Subject: TaTlNiC ML-estimated linear thermal expansion coefficient
Hi, the value is 9.3 10⁻⁶/K.